ML-RPBE gives the (111) surface of Mg2Y3Cu [P4/nmm] a RPBE adsorption energy of C of 1.33 eV.
ML-r2SCAN+rVV10 gives amorphous gallium silicon calcium oxide (Si/(Ga+Si+Ca) = 0.12, Ca/(Ga+Si+Ca) = 0.11) (remark: a learned potential made the glass) a formation energy E_f of -2.27 eV/atom.
ML-r2SCAN+rVV10 with HSE06 band edges predicts that In(001)/1L PtTe2 (remark: this method failed a lab check) has an E_c − E_F at the interface of 0.67 eV.
ML-r2SCAN+rVV10 predicts that YGa2(10-11) [P6/mmm] on WC(10-11) [P-6m2] (remark: this method failed a lab check) has an ideal work of separation (W_sep) of 3.13 J m⁻².
ML-r2SCAN meta-GGA predicts that Hf3Cr2Fe2B14S [I4/mmm, tetragonal] has a bulk modulus K of 230 GPa.
ML-r2SCAN+rVV10 with HSE06 band edges predicts that Mg_Ga in GaAs [P63mc, hexagonal] (remark: further charges may be stable) has an ε(0/-) − E_v of 0.03 eV.
ML-r2SCAN meta-GGA gives Y3Fe8Ni [R-3m, rhombohedral] a plasma frequency of 2.99 eV.
ML-HSE06 with spin–orbit coupling predicts that the InP–In0.4375Ga0.5625As0.75Sb0.25 heterointerface on Ge(110) (remark: this method failed a lab check) has an E_v(InP) - E_v(In0.4375Ga0.5625As0.75Sb0.25) of -0.82 eV.
ML-r2SCAN+U gives the (010) surface of BNbO4 [Cmmm] (from the bulk band edges) an IP of 7.50 eV.
ML-r2SCAN+rVV10 with HSE06 band edges predicts that Zn2PN3(100) [Cmc21] on top of BaTiO3(010) [Amm2], coincidence cell 3 has an E_v(Zn2PN3) - E_v(BaTiO3) of 1.87 eV.
ML-DFT (PBEsol) predicts that TiNi2 [P2/m, monoclinic] has a bulk resistivity at room temperature of 30.4 μΩ cm.
ML-DD-RSH-CAM predicts that V_Al in ScIn5Al6O18 [Cm, monoclinic] (remark: further charges may be stable) has an ε(0/-) − E_v of 2.71 eV.